ZrGe7 (R-3m), (01-15) surface | ML-r2SCAN | surface formation energy 1.04 J/m^2
barium cerium silver sulfide Ba2CeAg5S6 (No. 12), (001) face | ML-r2SCAN | ionization potential (IP) 3.92 eV
NbTe3I (No. 2) | ML-r²SCAN+rVV10 | electron band mass 0.99 m0
β-Ga1.75Al0.25O3/β-In0.5Al0.5GaO3 interface, (001) orientation, at the in-plane lattice constant of β-In0.5Ga1.5O3 | an ML model of a dielectric-dependent hybrid+SOC (remark: this method failed a lab check) | conduction band offset of β-Al0.5In0.5GaO3 with respect to β-Al0.25Ga1.75O3 -0.05 eV
Ga4Te3S (No. 160) | ML-r²SCAN+rVV10 | estimated band gap 0.61 eV
crystalline TaVC2 deposited on a-HfO2 | ML-r2SCAN (remark: a learned potential made the glass; this method failed a lab check) | effective work function of the metal on the dielectric 4.24 eV
CdZn3S4 (P3m1) | ML-r2SCAN | static k value 8.7
Ce3CdAlS7 (P63) | ML-r2SCAN | electron band mass 24.1 m0